Within ML-DFT (r2SCAN), the dilute limit of Hf doping in Ag (space group P6<sub>3</sub>/mmc, No. 194) is found to have an E<sub>sol</sub> relative to the pure solute element of 0.69 eV.
Within ML-DFT (r2SCAN), the dilute limit of Se doping in Ir (space group Fm-3m, No. 225) is found to have an E<sub>sol</sub> relative to the pure solute element of 2.83 eV.
The dilute limit of As doping in Sn (space group I4<sub>1</sub>/amd, No. 141) was studied in ML-DFT (r2SCAN), where its E<sub>sol</sub> relative to the pure solute element equals 0.23 eV.
Within ML-DFT (r2SCAN), the dilute limit of Zn doping in Zr (space group P6<sub>3</sub>/mmc, No. 194) is found to have an E<sub>sol</sub> relative to the pure solute element of -0.14 eV.